| compound | symmetry | case | method | ionization energy [eV] |
|---|---|---|---|---|
| Ba2Li(PO4)2(001) | C2/m, monoclinic | from the bulk band edges | ML-DFT-HSE06 | 6.9 |